| compound | symmetry | functional | ε2^inter(5 eV) |
|---|---|---|---|
| Y3Sn5 | No. 63 | ML-r2SCAN | 7.62 |
| Ti3SnH3 | No. 6 | ML-r2SCAN | 9.8 |
| TmAgSn | No. 189 | ML-r2SCAN | 7.20 |
| Ru2SnZn3 | P4/mmm | ML-r2SCAN | 10.6 |